Machine-learning estimates (not simulated directly).

Q: What does ML-r²SCAN+rVV10 shifted to the HSE06 gap give for RbKNa₂I₄ (P2/m)?
A: The Abbe no. is 26.

Q: What does ML-r2SCAN give for La₃Pt₄Si₄ (Immm)?
A: The transverse sound velocity is 2.1 km/s.

Q: What does ML-PBEsol give for V₂NiN (Cmcm)?
A: The volumetric mass density is 7.2 g/cm³.

Task: estimate the ML-r2SCAN result for Sc₃Pd₉Ga₂ (Immm).
Answer: DOS at EF 0.39 per eV per atom

Task: estimate the ML-r2SCAN result for TiW2O8 (C2/c).
Answer: phonon contribution to the Helmholtz free energy (T = 298 K) 49 meV per atom

Task: estimate the ML-r2SCAN result for LaGdSb₂Pd₂O₁₂ (P2₁) (at 300 K).
Answer: median mean free path of heat carriers 50 nm

Q: What does ML-r2SCAN give for La₁₈Sc₃Ni₅Ag₆B₃ (P6̄2m)?
A: The Ranganathan–Ostoja-Starzewski anisotropy index is 0.21.

Q: What does ML-r2SCAN give for MgZrPd (P6₃/mmc)?
A: The unscreened Drude plasma frequency ħω_p is 4.2 eV.

Task: estimate the ML-r²SCAN+U shifted to the HSE06 gap result for TbIrO₄ (I4₁22).
Answer: ideal solar cell efficiency η (thickness L = 0.5 μm, direct absorption) 25 %

Q: What does ML-r2SCAN give for Ca₆LaYPd₄Au₄ (Cmmm)?
A: The volumetric mass density is 7.4 g/cm³.

Task: estimate the ML-r²SCAN + spin-orbit coupling result for LiSbSeS₂ (P2₁/m).
Answer: spin-splitting parameter α of the conduction band 0.000 eV Å

Task: estimate the ML-r2SCAN result for BaCa₃Mg₈ (R3m).
Answer: reflectivity (450 nm) 60 %

Task: estimate the ML-r²SCAN+rVV10 and r²SCAN result for BaLaPTe (R3m).
Answer: 13 component of the elastic stiffness tensor in Voigt notation 35 GPa

Q: What does ML-r2SCAN give for YIn (Pm3̄m)?
A: The ε″ (interband, 0.75 eV) is 19.

Q: What does ML-r²SCAN+U give for MgFeAsO₄ (Pnma) (at 300 K)?
A: The thermal-conductivity-weighted median phonon group velocity is 3.2 km/s.

Q: What does ML-r2SCAN give for YBe6Zn12Co2Rh6 (I41/amd)?
A: The magnetization M is 0.00 Bohr magnetons per atom.

Task: estimate the ML-r2SCAN result for Li₈H₈Pd₃Pt (P1̄).
Answer: absorptive part ε2 of the interband dielectric function averaged from 800 to 2500 nm 18

Task: estimate the ML-r²SCAN+rVV10 and r²SCAN result for TlAsO3 (R-3).
Answer: polaron binding energy E_pol (electron) 127 meV

Task: estimate the ML-r²SCAN shifted to the HSE06 gap result for Li2SrGeS4 (I-42m).
Answer: birefringence in the long-wavelength limit 0.023

Task: estimate the ML-r²SCAN+rVV10 result for P-3m1 Pr2O2Se(01-11) on P42/nmc HfO2(101).
Answer: minimum distance across the interface d_min 2.1 Å

Task: estimate the ML-r²SCAN+rVV10 result for Ba₅GeO₄Br₆ (C2/c).
Answer: Poisson ratio (ν) 0.30

Q: What does ML-r²SCAN+U give for SrSnFeTiO₆ (Pc)?
A: The largest site-resolved magnetic moment is 3.4 Bohr magnetons.

Q: What does ML-r2SCAN give for Sr₆Mg₁₀Sc₃Cu₈ (C2/m)?
A: The minimum plasma frequency is 2.2 eV.

Q: What does ML-r2SCAN give for Sr2PdSc3 (R-3m)?
A: The ε″ (interband, 2 eV) is 11.

Q: What does ML-r²SCAN shifted to the HSE06 gap give for BaNd₂HgO₅ (P2₁/m)?
A: The optical anisotropy Δn (589 nm) is 0.06.

Task: estimate the ML-r2SCAN result for Ti₃Al₂B₂ (Cmmm).
Answer: ε″ (interband, 0.5 eV) 44

Q: What does ML-r²SCAN+U shifted to the HSE06 gap give for Zr₂Ti₄Fe₂SiO₁₅ (P1̄)?
A: The estimated blueshift of the absorption onset from the bandgap is 0.10 eV.

Task: estimate the ML-r2SCAN result for W₃NbIr₂ (P4/mmm).
Answer: energy of the lowest-lying plasmon 15 eV

Task: estimate the ML-r2SCAN result for MnGa₃Cu₅ (Pm3̄m).
Answer: inverse volume compressibility 128 GPa

Task: estimate the ML-r²SCAN with HSE06 band edges result for H in an interstitial position (Hᵢ) in SrMgP₃O₂N₅ (P2₁/c) (in the growth that favours it most) (remark: further charges may be stable).
Answer: defect formation energy at the valence band maximum (q = 0) 3.1 eV

Q: What does ML-r²SCAN+rVV10 with HSE06 band edges give for R-3m Tl2O(0001) on P42/nmc HfO2(100)?
A: The Ec(film) - Ec(substrate) is -3.4 eV.

Q: What does ML-r2SCAN give for NdCoS₃O₁₂ (P4₂/m)?
A: The conduction-band density-of-states effective mass is 18 m_e.